Estimates from a network trained on simulations for possibly hypothetical materials:

CsDyZnGe2S9 (space group P2_1) | ML-r2SCAN+rVV10 | highest LO phonon frequency at Γ: 493 cm^-1
GaPSe3S (space group P1) | ML-r2SCAN+rVV10 and r2SCAN | maximum energy harvesting figure of merit: 0.35 GPa
Zr5Fe7 (space group Cmmm) | ML-r2SCAN | density of states at the Fermi level: 0.75 per eV per atom
zinc cadmium bismuth sulfide Zn8Cd2Bi6S19 (space group Immm) | ML-r2SCAN+rVV10 shifted to the HSE06 gap | predicted absorption onset energy minus bandgap: 0.465 eV
Na3AlP3O9N (space group P2_13) | ML-r2SCAN + SOC | r²SCAN bandgap including SOC: 5.86 eV
calcium palladium germanide CaPdGe3 (space group I4mm) | ML-r2SCAN | interband imaginary permittivity ε″ at 0.75 eV: 47.8
NbNaTe4 (space group P-3m1) | ML-r2SCAN+rVV10 | unscreened Drude ħω_p: 2.46 eV
NiRh2Ir intermetallic (space group P4/mmm) | ML-r2SCAN | transport spin polarization Pt: -15 %
iron bismuth antimonide FeBi2Sb (space group P4/nmm) | ML-r2SCAN+rVV10 | maximum local magnetic moment: 2.91 Bohr magnetons
cadmium niobium oxide Cd2Nb3O8 (space group P-1) | ML-r2SCAN | Poisson's ratio σ: 0.350
MgNiZrO4 (space group P1) | ML-r2SCAN+U | maximum local magnetic moment: 1.70 Bohr magnetons
NdHBr2 (space group P6_3/mmc) | ML-r2SCAN+rVV10 (remark: 4f levels left out) | predicted minimum direct band gap: 4.19 eV